SrSn0.75Ge0.25O3/LaSc0.75In0.25O3 on LaScO3(001) was studied in an ML model of a dielectric-dependent hybrid+SOC (remark: this method failed a lab check), where its valence band discontinuity ΔEv (positive if higher in SrSn0.75Ge0.25O3) equals -0.4 eV.
a film of Cu(110) on ferroelectric orthorhombic ZrO2(110) was studied in ML-r²SCAN+rVV10 with HSE06 band edges (remark: this method failed a lab check), where its n-SBH equals 1.8 eV.
Within an ML model of an optimally tuned hybrid with spin-orbit coupling, monoclinic Ba5 Ca1 O6 (#12) is found to have a predicted band gap Eg of 4.1 eV.
Within ML-r²SCAN with HSE06's shift, amorphous Ge18As10Se72 (remark: a learned potential made the glass; this method failed a lab check) is found to have a predicted Tauc band gap of 1.7 eV.
Within ML-r²SCAN+rVV10, C6H6NBr (P21/m) is found to have a me* of 4 m_e.
a NbSe2 contact to 1L h-BN was studied in ML-r²SCAN+rVV10 with HSE06 band edges (remark: this method failed a lab check), where its n-SBH equals 4.0 eV.
Within ML-r²SCAN+rVV10, Sn0.64In0.19Si0.17O1.9 glass (remark: a learned potential made the glass) is found to have a formation energy of -1.9 eV atom⁻¹.
Within ML-r²SCAN+rVV10, a Ga(010) contact to 1L HfSe2 is found to have an energy per unit area to separate the interface into unrelaxed slabs of 0.6 J m-2.
triclinic Ge2 Li2 Mn1 O8 Sn1 (#2) was studied in ML-DFT-r2SCAN, where its predicted band gap Eg equals 1.3 eV.
Within ML-r²SCAN, quasi-harmonic to first order, hexagonal Al2 Fe8 Na9 O24 (#193) is found to have an average linear CTE at 300 K (r2SCAN) of 12 ppm/K.
an YInO3/PbTiO3 heterostructure grown on KTaO3(001) was studied in an ML model of a dielectric-dependent hybrid+SOC (remark: this method failed a lab check), where its conduction band discontinuity ΔEc (positive if higher in PbTiO3) equals -1.5 eV.
monolayer InSe on Hf(0001) was studied in ML-r²SCAN+rVV10 with HSE06 band edges (remark: this method failed a lab check), where its n-SBH equals 1.0 eV.
The (001) surface of Ba11La4Si2BiS11 (Pmma) was studied in ML-r²SCAN+rVV10, where its surface energy per unit area equals 0.4 J m-2.
monoclinic F1 O4 V2 (#9) was studied in ML-r²SCAN+U, where its hole effective mass mp* equals 12 m_e.
Within ML-r²SCAN with hybrid band edges, amorphous Zr0.7Mg0.3O1.7 on InP (remark: a learned potential made the glass; this method failed a lab check) is found to have a conduction band discontinuity ΔEc (positive if higher in Zr0.7Mg0.3O1.7) of 2.3 eV.
Within ML-DFT-r2SCAN, orthorhombic Ni1 P2 Zn1 (#63) (remark: without LO-TO splitting) is found to have a highest-frequency Γ mode without LO–TO splitting of 411 cm⁻¹.